# Neural-network predictions for real and hypothetical materials (not simulated directly)

Ra2PrSbO6 [#14] by ML-r²SCAN → ε_inf 4.1
melt-quenched amorphous Si0.76Ca0.24OxNy (N/(N+O) = 0.48) by ML-r²SCAN+rVV10 (remark: a learned potential made the glass) → Young's modulus (Y) 125 GPa
BaCa2BiN [P4/mmm] by ML-r²SCAN and r²SCAN+rVV10 → ε_inf 10
(10-10)-oriented Pb3CuPtS4I3 surface [#173] by ML-r²SCAN → IP 5.4 eV
Ir(001) on MoSi2(001) (molybdenum disilicide structure) by ML-r²SCAN+rVV10 (remark: this method failed a lab check) → work of separation (WoS) 5.5 J/m²
melt-quenched amorphous Al0.91Lu0.09O1.5 by ML-r²SCAN+rVV10 (remark: a learned potential made the glass) → per-atom formation energy -3.3 eV per atom
SrV4Ho4 [#63] by ML-r²SCAN → ΔEf 0.1 eV per atom
RaLu4I10Br4 [#12] by ML-r²SCAN → high-frequency dielectric constant ε∞ (r2SCAN) 3.7
Sr3TiO5 [#123] by ML-r²SCAN → low-frequency dielectric constant 38
melt-quenched amorphous Hf0.79W0.21O2.21 by ML-r²SCAN+rVV10 (remark: a learned potential made the glass) → Young's modulus (Y) 109 GPa
amorphous Zr52Ni26Ta12Al10 oxide by ML-r²SCAN+rVV10 (remark: a learned potential made the glass) → Young's modulus (Y) 130 GPa
CsRb2Sb2Cl9 [#164] by ML-r²SCAN+rVV10 → effective hole mass 0.9 mₑ